Surrogate-model predictions

| formula | symmetry | system | theory | remark | result |
|---|---|---|---|---|---|
| InGaZnO4 | P2/m | hafnium replacing a zinc atom paired with an extra, interstitial cobalt atom, an ordered alloy | surrogate HSE06 | - | binding energy of the +3 complex -0.68 eV |
| GaAs | F-43m | interstitially diffusing Ag in charge state +2, zinc-blende | ML-r2SCAN | - | migration enthalpy 0.46 eV |
| α-quartz SiO2 | - | nearest-neighbour configuration of the C-on-Si substitution and K occupying one Si site | ML-estimated HSE06 | - | pair binding energy for a Fermi level at the valence band's top 1.55 eV |
| monoclinic HfO2 | - | nearest-neighbor pair of a chromium interstitial and barium in place of one hafnium atom | ML-estimated HSE06 | shallow levels aren't counted | +2/+1 thermodynamic level (from VBM) 1.57 eV |
| wurtzite GaN | P63mc | Li on Ga's site next to interstitial K | ML-predicted HSE06 | - | binding energy for E_F pinned at the conduction band's bottom 1.71 eV |
| SiGe, ordered as zinc blende (the real alloy is random) | - | complex of a B_Si substitution and a Zn atom occupying a Si site | surrogate HSE06 | - | charge-conserving binding energy for B_Si(-1) + Zn_Si(-2) → B_Si–Zn_Si(-3) -0.57 eV |
| B4 ZnO | - | nearest-neighbor pair of Cu replacing a Zn atom and Ca replacing a Zn atom | ML-HSE06 | - | complex binding energy, Ca_Zn(0) + Cu_Zn(+1) → Ca_Zn–Cu_Zn(+1) 0.08 eV |
| periclase (MgO) | - | Cr_i-H_i complex | ML-predicted HSE06 | - | binding energy (positive if they attract) (Fermi level at mid-gap) -0.04 eV |
| InP | F-43m | Ru migration by the interstitial mechanism, zinc-blende, charge 0 | ML-predicted HSE06 | - | migration energy 0.96 eV |
| diamond cubic Si | Fd-3m | complex of Pt on the Si sublattice and an extra Cl atom between lattice sites at nearest-neighbour separation | ML-predicted HSE06 | - | binding energy of the -1 complex 1.37 eV |
| corundum (Al2O3) | - | Be on Al's site next to Ca on Al's site | ML-estimated HSE06 | - | neutral-state association energy 1.14 eV |
| cubic Sc2O3 | - | La atom occupying a Sc site next to the Sc vacancy | ML-estimated HSE06 | - | binding energy of the pair in charge state -1 0.83 eV |